Ta8Zn8Si7C7 (I4/mmm)
functional: ML-r²SCAN
remark: without LO-TO splitting
highest-frequency Γ mode without LO–TO splitting: 746 1/cm